1. Rb₂CoSiO₄ (Pmn2₁, orthorhombic): ML-r2SCAN+U bulk modulus B 56 GPa
2. amorphous Ni78Si22 oxynitride with 22% N: ML-r2SCAN+rVV10 (remark: a learned potential made the glass) density 4.70 g/cm3
3. Sr₂YBiSe₅ (Pnma, orthorhombic): ML-G0W0 with spin-orbit coupling predicted VBM–CBM gap 2.25 eV
4. AgMo6Se6 (C2/m): ML-r2SCAN+rVV10 bulk modulus B 51.6 GPa
5. Ag(001) on TeO2(101) (paratellurite structure): ML-r2SCAN+rVV10 with HSE06 band edges Schottky barrier height for electrons 1.30 eV
6. aluminum fluoride (01-12) (R-3c)/cesium tellurium chloride (111) (Fm-3m) stack: ML-r2SCAN+rVV10 with HSE06 band edges valence-band edge of the film above that of the substrate -6.21 eV
7. In₂Si₆As₅N₅ (R3, rhombohedral): ML-r²SCAN bulk modulus B 83 GPa
8. film of lead fluoride (110) (Fm-3m) on lead fluorobromide (001) (P4/nmm): ML-r2SCAN+rVV10 (remark: this method failed a lab check) interfacial work of separation 0.27 J/m2
9. Tl₂Mn(SO₄)₂·2H₂O (001) surface (P-1, triclinic), from the bulk band edges: ML-HSE IP 6.59 eV
10. film of iron rhodium (100) (Pm-3m) on lanthanum oxide (110) (Ia-3): ML-r2SCAN+rVV10 with HSE06 band edges (remark: this method failed a lab check) Schottky barrier height for electrons 1.44 eV
11. AlTaSiMgOx glass (Al:Ta:Si:Mg = 41:34:14:11): ML-r²SCAN (remark: a learned potential made the glass) predicted E_g including tail states 3.86 eV
12. a-SiO₂/a-HfO₂ (P oxide layer, 3.6×10¹⁴ cations cm⁻²): ML-r²SCAN (remark: a learned potential made the glass; this method failed a lab check; the HfO2 is largely crystalline) Vth change -0.478 V
13. Mg₂SiTa₂O₉ (R3c, rhombohedral): ML-HSE ΔE_f -2.89 eV atom⁻¹
14. Ca₄C₃ (R-3, rhombohedral): ML-r²SCAN ΔE_f -0.09 eV atom⁻¹
15. Na8Cr24Se5S35 (P3), at 300 K: ML-r²SCAN isotopically pure lattice thermal conductivity 3.21 W/m·K
16. film of tantalum monoboride (010) (Cmcm) on tungsten disilicide (001) (I4/mmm): ML-r2SCAN+rVV10 (remark: this method failed a lab check) interfacial work of separation 5.33 J/m2